| Formula | Space group | Theory | Remark | Result |
|---|---|---|---|---|
| WIr/GaP(001) stack | - | ML-r²SCAN with HSE06 band edges | this method failed a lab check | n-type barrier height 1.16 eV |
| TaRu on N-terminated diamond(001) | - | ML-r²SCAN with HSE06 band edges | this method failed a lab check | n-type barrier height 3.41 eV |
| Sc3SbNi3Sn2 | P-62m, No. 189 | ML-r2SCAN | - | plasma energy ħω_p 2.94 eV |
| Pm-3m ZrRu(100) on Pm-3m ScAl3(110) | - | ML-r²SCAN+rVV10 | this method failed a lab check | interface separation energy 4.26 J/m^2 |